Output of a DFT surrogate for known or invented materials.

We ran ML-DFT (r2SCAN) on the (210) surface of V<sub>5</sub>ZnAl<sub>4</sub> (P4/mmm) and found that its vacuum work function is 4.2 eV. When a (101)-oriented surface of TmFe2Mo2 (I4/mmm) is calculated with ML-DFT (r2SCAN), the vacuum work function is 3.4 eV.